Estimates for ideal, clean interfaces

| crystal | method | remark | ideal work of separation [J m-2] |
|---|---|---|---|
| trigonal SrMg2As2(10-11) with a tetragonal Sr2ZnN2(001) overlayer | ML-predicted r2SCAN+rVV10 | - | 0.75 |
| P6/mmm LaGa2(10-11) on R-3m Ba3Nb2O8(01-12) | ML-predicted r2SCAN+rVV10 | this method failed a lab check: work of separation | 0.93 |
| orthorhombic YAlO3(100) with an orthorhombic LiB3O5(100) overlayer | ML-predicted r2SCAN+rVV10 | - | 1.66 |
| cubic NdMg2(111) with a trigonal Ti3O(0001) overlayer | ML-predicted r2SCAN+rVV10 | - | 2.78 |
| cubic ZnAl2S4(100) with a cubic TaC(100) overlayer | ML-predicted r2SCAN+rVV10 | this method failed a lab check: work of separation | 0.82 |
| Y(0001) on V-ended VB2(0001) (aluminium diboride structure) | ML-predicted r2SCAN+rVV10 | this method has passed no lab check, and failed one on pairs that react | 3.28 |
| Be(0001)/BaO-terminated cubic perovskite-structured BaTiO3(001) | ML-predicted r2SCAN+rVV10 | this method failed a lab check: a work of adhesion's change between two substrates | 0.82 |
| tetragonal K2PdCl4(201) with a rhombohedral PtTe(0001) overlayer | ML-predicted r2SCAN+rVV10 | this method failed a lab check: work of separation | 0.22 |